Estimates for ideal, clean interfaces

Compound, Functional, Work of separation W_sep [J m⁻²]
Co2MnGa(110)/TbAs(100), ML-predicted r2SCAN+rVV10, 2.2
Co2B(211)/cubic La(100), ML-predicted r2SCAN+rVV10, 3.8